formula	symmetry	case	functional	remark	result
silver-tellurium-selenium glass (13 at.% Ag, 48 at.% Te and 39 at.% Se)	-	-	ML-r2SCAN+rVV10	a learned potential made the glass	E 23.8 GPa
Co(10-10) contact to PbI2 monolayer	-	-	ML-r2SCAN+rVV10	-	ideal work of separation (unrelaxed) 0.58 J/m²
CaLa2Si2SnO10	P21, No. 4	(110) surface plane	ML-r²SCAN	-	valence band maximum below the vacuum level 6.08 eV
arsenic-antimony-selenium-sulfur glass (42 at.% As, 11 at.% Sb, 40 at.% Se and 7 at.% S)	-	-	ML-HSE	a learned potential made the glass	estimated band gap (tail states excluded) 2.01 eV
Sr2Ca3La4RuO14	Pmn21, No. 31	neutral oxygen vacancy, O-rich limit	ML-r²SCAN	-	energy of formation 2.02 eV
Al8As7N	F-43m, No. 216	-	ML-r²SCAN	-	formation energy -0.58 eV atom⁻¹
CaZrV2O8	I-4m2, No. 119	-	ML-r2SCAN+rVV10	-	bulk modulus K 155 GPa
HgZr2Br4	C2/m, No. 12	-	ML-r2SCAN+rVV10	-	estimated E_gap 0.32 eV
NbFe4Al	F-43m, No. 216	(331) surface plane	ML-r²SCAN	-	vacuum work function 4.20 eV
Mg2SnF6	P1, No. 1	-	ML-r2SCAN+rVV10	-	modulus of rigidity (G) 26.8 GPa
Zr2GeO6	P42/mnm	-	ML-r²SCAN	-	ion-clamped dielectric constant 4.64
amorphous Al2O3–MoTl interface, with 7 O/nm² at the interface	-	-	ML-r²SCAN	a learned potential made the glass	work of separation W_sep without relaxation 1.86 J/m²